Estimates, from a fitted model

# ML-estimated band gap [eV]; ML-estimated incompressibility [GPa]; ML-estimated static dielectric constant; ML-estimated volume per atom [Å³]; ML-estimated Debye temperature [K]
Sr0.01Ca0.99Se [Fm-3m, #225]: 4.14 52 10.0 26 320
B3 K9 S4 Te9 W2: 1.59 16.2 8.8 32 150
Cd1 Co3 O6 Rb1: 1.30 89 10.3 13.1 320
Ag6 P2 S25 Ta2: 1.88 20.1 8.3 23 190
Ba3 Cl1 In1 O4: 3.84 65 15.6 20 260
Tl2GeTe0.9O2.1: 1.46 26.7 18.7 24 150
BaSrCrO4 [I4/mmm]: 0.76 102 25.7 14.4 390
Cs1 Mg1 Sb1 [P4/nmm, #129]: 1.02 20.2 11.8 36 190
PbI1.85Hf0.15: 1.90 16.8 25.1 40 110
Ag1 I2 Sm1: 1.91 26.8 11.1 33 140
Cs3Sb0.51Bi1.49Br9 [P-3m1]: 2.48 13.0 12.3 39 120
NaAl0.6In0.4Te2: 1.80 22.3 15.1 30 170
Ag1 Br2 I1 Rb2: 3.35 15.7 6.7 37 120
Ba0.9Ag0.1Ga2O4: 4.01 94 11.5 15.1 370
As4 O7: 4.27 21.0 8.4 15.2 250
Cl3 I3 Rb2 Sn1: 1.91 11.7 8.0 36 120
O19 Te3 W5 Yb2: 2.53 65 15.4 15.1 270
Na2 P1 Rb1 S4: 3.67 22.4 8.3 25 230
BiOCl0.1Br0.9: 2.75 43.9 46.0 21 170
Cu2ZnSn0.68Ge0.32S4: 1.64 74 10.4 19.6 320
TaCo0.06Ir0.94Ge: 1.58 204 23.3 17.3 310
N1 Sb1 Zn3: 0.54 84 27.4 16.3 270
Li0.13Ni0.87O: 3.75 172 12.0 9.1 600
Ag1 Ge1 Hg1 Na1 S4: 2.09 42.3 11.5 23 200
Ag2 H2 O6 Se2 Zr1: 2.99 43.6 13.6 13.5 240
Ba2 Nb3 O10 Rb1: 3.26 91 53 15.0 380
Br8 Mg2 Pb1 Rb2 [C2/m, #12]: 3.69 14.4 10.3 33 130
P2 S8 Sr3 [P213, #198]: 3.42 38.4 9.8 24 280
BiOBr0.45I0.55: 1.83 40.6 38.5 23 160
Cu0.6Al0.9Se2.4: 1.39 42.3 10.8 23 230
HoBrO: 5.61 46.6 12.8 19.9 230
CdAg2Ge9Te2Se10: 1.08 39.2 36.6 25 200